Approximate values from a learned model for real and hypothetical materials

We ran ML-r2SCAN and r2SCAN+rVV10 on Re4Po12ClF3 (space group Fdd2, #43) and found that its electronic permittivity is 13.

We ran ML-HSE06 hybrid DFT on ZnPoF6 (space group R-3, #148) and found that its electronic permittivity is 2.5.

We ran ML-HSE06 hybrid DFT on CaClF5 (space group C2/c, #15) and found that its electronic permittivity is 2.2.

When CaMgO3 (space group P63cm, #185) is calculated with ML-HSE06 hybrid DFT, the electronic permittivity is 3.0.

When CsLaS2 (space group R-3m, #166) is calculated with ML-r2SCAN meta-GGA, the electronic permittivity is 4.5.

We ran ML-r2SCAN+U and HSE06 on FrTl2Mn2F7 (space group I4/mmm) and found that its electronic permittivity is 2.9.

When C4H8AsOPS2 (space group P-1) is calculated with ML-r2SCANh, the electronic permittivity is 3.3.

When RbNbO3 (space group Cmcm, #63) is calculated with ML-r2SCANh, the electronic permittivity is 3.0.

When K2BaSnTe4 (space group I-42m, #121) is calculated with ML-r2SCAN meta-GGA, the electronic permittivity by r2SCAN is 6.0.

When Na4Sr2Zr4ZnO13 (space group P-1, #2) is calculated with ML-HSE06 hybrid DFT, the electronic permittivity is 3.5.

We ran ML-r2SCAN+U and HSE06 on Ca6Co3TlO12 (space group C2, #5) and found that its electronic permittivity is 4.6.

We ran ML-r2SCAN meta-GGA on NaTe3Cl4 (space group P1) and found that its electronic permittivity by r2SCAN is 5.5.

We ran ML-HSE06 hybrid DFT on HfTe3O8 (space group Ia-3, #206) and found that its electronic permittivity is 4.1.

When KYbF4 (space group I41/a, #88) is calculated with ML-r2SCAN and HSE06, the electronic permittivity is 2.1.

When AgZnGaSe3 (space group Cm, #8) is calculated with ML-r2SCAN and r2SCAN+rVV10, the electronic permittivity is 7.5.

When Ca2Sb2S5 (space group C2/m) is calculated with ML-PBEsol+U, on the structure from r2SCAN+rVV10, the electronic permittivity is 9.

We ran ML-r2SCAN meta-GGA on Na6GdYSe2O10 (space group R3, #146) and found that its electronic permittivity by r2SCAN is 3.3.

When ordered PrB2O4I0.5Cl0.5 (space group P1, #1) is calculated with ML-r2SCAN meta-GGA, the electronic permittivity by r2SCAN is 3.5.

We ran ML-r2SCAN and r2SCAN+rVV10 on Ga3AsS3 (space group Pmn21) and found that its electronic permittivity is 6.6.

When PbClF (space group Fm-3m) is calculated with ML-r2SCAN meta-GGA, the electronic permittivity by r2SCAN is 4.2.

We ran ML-r2SCAN meta-GGA on RbNa2As (space group Fm-3m, #225) and found that its electronic permittivity by r2SCAN is 6.6.

When NaNi(SO4)F (space group C2/c, #15) is calculated with ML-HSE06 hybrid DFT, the electronic permittivity is 2.5.

When BiAsO3 (space group P21/c, #14) is calculated with ML-r2SCAN meta-GGA, the electronic permittivity by r2SCAN is 5.1.

When CaGe2Sc2O8 (space group P-1, #2) is calculated with ML-r2SCAN meta-GGA, the electronic permittivity is 3.5.